Calculated results with some random noise added

1. alpha-Al2O3 (R-3c, No. 167), gallium substitutional on aluminum neighboring a zinc substitutional on aluminum (GaAl–ZnAl): approximate HSE06 (remark: some electrons of Ga_Al–Zn_Al(-3) may be the host's own; some electrons of Ga_Al(-2) may be the host's own) binding energy (positive if they attract) (Ga_Al(-2) + Zn_Al(-1) → Ga_Al–Zn_Al(-3)) -0.75 eV